Approximate values: calculated results with some random noise added.

If approximate r2SCAN+rVV10 with HSE06 band edges is used for AlP (110) with a Si₂N₂O (110) overlayer, the resulting valence band offset Ev(Si₂N₂O) − Ev(AlP) is about -0.97 eV.
Within the approximate DFT-HSE06 approximation, the binding energy Eb for neutral pair from neutral constituents (positive if bound) for the complex formed by a sulfur-on-carbon substitution and a gallium-on-silicon substitution in 4H-SiC takes the value 3.18 eV.
In this work, the triple donor level (+2/+3) above Ev for the complex formed by a zirconium-on-lanthanum substitution and a germanium-on-lanthanum substitution in hexagonal La₂O₃ (remark: the host may rearrange around Ge_La–Zr_La(+3)) at the approximate PBE0 level is 0.31 eV.
Method: approximate DFT-r2SCAN; property: relative energy E_rel at the gallium site in the 4th atomic plane of GaAs (main interface site as reference); structure: Fe substituting for Al or Ga at the Al₀.₅Ga₀.₅As/GaAs(001) interface (1.56×10¹⁴ atoms/cm²); value: about 0.00 eV.
If approximate DFT-r2SCAN is used for V_O-mediated F_O diffusion in hexagonal La₂O₃ (P3̄m1, trigonal, triply positive) (remark: The guest and the vacancy have formal charges of one sign, so they may repel, and be kept together only by the definition), the resulting upper bound to the energy barrier for migration in three dimensions is about 0.6 eV.
Applied to the complex formed by a hydrogen interstitial defect and a nitrogen-on-oxygen substitution in hafnon (HfSiO₄), approximate DFT-HSE06 gives the binding energy Eb for neutral pair from neutral constituents (positive if bound) as 5.54 eV.
The approximate DFT-r2SCAN site energy w.r.t. the main interface site (substitutional, bulk-like Ge) for N substituting for Ge at the interface between GaAs and the Ge(001) substrate (1.55×10¹⁴ atoms/cm²) is about 0.41 eV.
The approximate DFT-HSE06 result for the transition level (−4/−2) below Ec of the complex formed by a hydrogen interstitial defect and a lanthanum-site vacancy in hexagonal La₂O₃ is about 1.45 eV.
The table lists the approximate DFT-HSE06 segregation energy E_seg from the Si₀.₅Ge₀.₅ interior for Se substituting for Ge or Si at the Si₀.₅Ge₀.₅/Si(110) heterointerface (1.19×10¹⁴ atoms/cm²) (remark: the alloy is an ordered stand-in) as 0.01 eV.
The binding energy Eb for (Al_Si-B_Si)⁺¹ from Al_Si⁰ + B_Si⁺¹ (positive if bound) for the complex formed by a boron-on-silicon substitution and an aluminum-on-silicon substitution in HfSiO₄ (I4₁/amd, tetragonal) (remark: the host may rearrange around Al_Si–B_Si(+1); Al_Si–B_Si can rearrange into a lower defect), according to approximate DFT-HSE06, is 0.78 eV.
We report the approximate DFT-r2SCAN 3D migration barrier for interstitial titanium diffusion in zinc-blende GaP (F4̄3m, cubic, singly positive, unpaired electrons: 3) as 1.68 eV.
